Values estimated by a neural network for real and hypothetical materials (not calculations).

With ML-r²SCAN shifted to the HSE06 gap, we obtain for Mg12Zn2Te9Se5 in R3m, #160 a refractive index at 589 nm (along c) of 2.4.
Calculations on In2CI2 in P-3m1, #164 with ML-r²SCAN+rVV10 shifted to the HSE06 gap yield a refractive index at 589 nm (along c) of 3.1.